About these data: all values are estimated by a machine-learned model of the named method and are neither calculated nor measured. Some random noise has been added.

Evaluating the relaxed work of adhesion for Al(001) on B-ended AlB2(0001) (aluminium diboride structure) with B at a coverage of 0.91 ML where the two meet (remark: this method has passed no lab check, and failed one on pairs that react) with ML-estimated r2SCAN+rVV10 gives 2.35 J/m².
For an extra Ti atom between lattice sites in the interfacial region of ScNiSi/Si(001) (remark: an idealized interface), ML-estimated r2SCAN gives the best-site segregation energy (interface minus semiconductor interior) as about -1.4 eV.
ML-estimated r2SCAN | the Ni(111)/VN(110) (rock salt structure) interface after the addition of F impurities at 1.2e15 cm⁻² (remark: not checked against measurements) | interfacial work of separation | 0.19 J/m2
Method: ML-estimated r2SCAN; property: relaxed adhesion energy (work per area to split the interface, minimized over which surface keeps the impurity); structure: the interface between Co(0001) and baddeleyite-type ZrO2(001) containing 0.13 ML of C (remark: not checked against measurements); value: about 1.7 J/m2.
